Predictions of a model fitted to DFT for known or invented materials (not simulated directly).

amorphous Y82Nb18 oxide by ML-r2SCAN+rVV10 (remark: a learned potential made the glass) → formation energy E_f -3.67 eV per atom